Compound, Symmetry, Method, Result
Tl3Au2O5(OH)5, Pnma, ML-DFT-HSE06, predicted band gap 1.82 eV
C18H16Ga2F8I4, P-1, ML-r²SCAN+rVV10, hole mass 4.1 m_e